Read every value below as a machine-learned estimate of what the stated method would give, not as a calculation or measurement. Some random noise has been added.

For the first-neighbour pair formed by substitutional P on the C site and one Sc atom in place of a host C atom in C, the neutral-state binding energy at the ML-HSE06 level of theory is 3.9 eV.
For monoclinic HfO2 with Mn at an interstitial site sitting right next to substitutional Ca on the Hf site, the neutral binding energy (referenced to the two isolated neutral defects, positive if pairing is favoured) at the ML-HSE06 level of theory is 5.7 eV.
In ML-HSE06, the pair binding energy (energy of the isolated neutral defects minus that of the neutral pair) associated with interstitial Cr with a single P atom replacing C as its nearest neighbour in 3C-SiC is about 1.04 eV.
ML-HSE06 predicts the neutral-pair binding energy (positive when the pair is more stable than its separate neutral parts) for Fe at a site normally held by Ga paired with interstitial H at nearest-neighbour distance in InGaZnO4 to be 0.5 eV.
Note that the ML-HSE06 pairwise binding energy for La at a site normally held by Zn with the Sc_Zn substitutional defect as its nearest neighbour in zinc-blende ZnS (remark: all defects neutral) is 0.24 eV.
When the first-neighbour pair formed by vanadium substituting for Zr and the Sc_i defect in monoclinic ZrO2 is treated with ML-HSE06, the binding energy (cost of moving the two defects far apart, all species neutral) is about 2.63 eV.
Next is the B adatom next to an extra Ru atom on the monolayer in monolayer WSe2, where ML-HSE06 puts the defect binding energy (pair and separate parts all uncharged, positive means bound) at 2.71 eV.
We consider Cr substituting for Cu adjacent to the Ru_i defect in cuprite Cu2O, for which the ML-HSE06 neutral-pair binding energy is about 2.3 eV.
This section concerns Mn occupying one Si site in the first coordination shell of a single Ge atom replacing Si in zircon, ZrSiO4, whose pair dissociation energy (energy needed to split the neutral pair into isolated neutral defects) in ML-HSE06 is 0.60 eV.
The ML-HSE06 prediction for the defect binding energy (pair and separate parts all uncharged, positive means bound) of C on the S sublattice and an extra Al atom between lattice sites on neighbouring sites in zinc-blende ZnS is 5.8 eV.
In the case of one Ru atom in place of a host C atom as a nearest neighbour of interstitial W in C, the defect-pair binding energy (all species neutral, positive for attraction) from ML-HSE06 is 3.9 eV.
With ML-HSE06, the binding energy (energy released when two neutral defects form a neutral pair) for one Co atom in an interstitial position adjacent to Ta at an interstitial site in zinc-blende InP is about 2.03 eV.
With ML-HSE06, the defect-pair binding energy (all species neutral, positive for attraction) for bulk 2H-WSe2 with interstitial Li sitting right next to Mo substituting for W is about 1.2 eV.
The binding energy (cost of moving the two defects far apart, all species neutral) for InGaZnO4 (P2/m) with the P_O substitutional defect sitting right next to Ag occupying one Ga site, according to ML-HSE06, is about 0.9 eV.
In the case of the 1NN complex of interstitial F with the Co-on-Ge substitution in quartz-type GeO2, the neutral binding energy (referenced to the two isolated neutral defects, positive if pairing is favoured) from ML-HSE06 is 2.6 eV.
The entry for Te substituting for O paired with an interstitial B atom at nearest-neighbour distance in hexagonal La2O3 (remark: all defects neutral) records the ML-HSE06 defect-pair binding energy as 0.9 eV.
For the nearest-neighbour configuration of one C atom in place of a host As atom and Te at a site normally held by As in AlAs (F-43m), the binding energy (cost of moving the two defects far apart, all species neutral) at the ML-HSE06 level of theory is about 2.1 eV.
